Estimates for ideal, clean interfaces

surrogate r2SCAN+rVV10 run on Ti(0001)/Nb₅Si₃(101) stack finished: work of separation = 4.52 J/m²
surrogate r2SCAN+rVV10 run on Pd(111)/FeSn(0001) stack finished: work of separation = 4.27 J/m²